Neither calculated nor measured, every value below is a machine-learned model's estimate of what the named method would find. Some random noise has been added.

Based on surrogate r2SCAN+rVV10, the interfacial work of separation (both surfaces relaxed, impurity retained by the one that binds it more strongly) for the Ag(111)/Ti5Si3(10-10) (Mn5Si3 structure) interface with a sheet density of 8.6e14 H atoms per cm² (remark: this method has passed no lab check, and failed one on pairs that react) is estimated at 1.66 J m⁻².
Turning to TiN(001) on Mo-terminated Mo3Si(110) (A15 structure) with N at a coverage of 1/3 ML between them (remark: not checked against measurements), the surrogate r2SCAN work of separation (relaxed separated slabs minus the joined interface, per unit area, with the impurity on its preferred side) amounts to 1.6 J m⁻².
With exchange and correlation described by surrogate r2SCAN+rVV10, the relaxed interfacial work of separation for an interface holding an amount of Cl equivalent to 1 ML between Cd(0001) and B-terminated NbB2(0001) (aluminium diboride structure) (remark: this method has passed no lab check, and failed one on pairs that react) is 0.5 J m⁻².
Going by surrogate r2SCAN, the relaxed work of separation (cost per unit area of detaching the film, with the impurity on the more favourable face) for Ni(111)/N-terminated Ta2N(11-21) (ε-Fe2N structure) with 4.9e14 Al atoms per square centimetre between film and substrate (remark: not checked against measurements) should be about 2.3 J m⁻².
In surrogate r2SCAN+rVV10, the work of separation after relaxation associated with the Au(111)/O-terminated PtCoO2(0001) (delafossite structure) interface with 2.1e14 O atoms per square centimetre (remark: this method has passed no lab check, and failed one on pairs that react) is 1.00 J m⁻².
Turning to a layer of Ir(111) on a substrate of HfO2(111) (baddeleyite structure) with Zr at a coverage of 3/4 ML sandwiched between them (remark: this method failed a lab check: a work of adhesion's change between two substrates), the surrogate r2SCAN+rVV10 interfacial work of separation amounts to 2.09 J m⁻².
With exchange and correlation described by surrogate r2SCAN+rVV10, the impurity-modified work of separation for a film of Pb(111) on AlF3(01-12) (rhombohedral trifluoride structure) with 1.0e15 atoms/cm² of H at the interface (remark: this method failed a lab check: a work of adhesion's change between two substrates) is 0.3 J m⁻².
Our surrogate r2SCAN+rVV10 estimate of the work of adhesion (energy per area to part the interface into relaxed surfaces, leaving the impurity where the energy is lower) for Cu(001) deposited over Cr impurities at 7.6e14 cm⁻² on MgF2(110) (rutile structure) (remark: this method failed a lab check: a work of adhesion's change between two substrates) is 1.0 J m⁻².
Surrogate r2SCAN predicts the work of separation (relaxed, with the impurity staying on whichever surface gives the lower energy) for MoSi-terminated Mo3Si(001) (A15 structure) coated with In(101), with B at an areal density of 10.9 nm^-2 at the boundary (remark: not checked against measurements) to be 1.09 J m⁻².
The surrogate r2SCAN functional places the separation energy per unit area (after relaxation, impurity kept on the side that minimizes the energy) for Cu3Au(111) on TiSi2(111) (C49 structure) with a sheet density of 2.9e14 H atoms per cm² between them (remark: not checked against measurements) at 2.0 J m⁻².
[surrogate r2SCAN] The relaxed interfacial work of separation for the Au(111)/Re-terminated ReB2(0001) (rhenium diboride structure) junction incorporating S at 0.43 monolayer coverage (remark: not checked against measurements) is 0.3 J m⁻².
